CeCaTlAsO$_{6}$ in No. 2; ML-DFT-r2SCAN; E-modulus: 97 GPa